Surrogate-model predictions for real and hypothetical materials.

Calculations on In2CrF5 (space group P-1) with ML-r2SCAN+U shifted to the HSE06 gap yield a predicted absorption onset relative to the band gap of 0.418 eV. With ML-r2SCAN+rVV10 shifted to the HSE06 gap, we obtain for BaSn2Te3 (space group P-3m1) a predicted absorption onset relative to the band gap of 0.216 eV. Calculations on BaRu2O4 (space group Pnma, orthorhombic) with ML-r2SCAN shifted to the HSE06 gap yield a predicted absorption onset relative to the band gap of 0.106 eV. With ML-r2SCAN+rVV10 shifted to the HSE06 gap, we obtain for C4H4BrCuO4PS (space group P21/c, monoclinic) a predicted absorption onset relative to the band gap of 0.065 eV.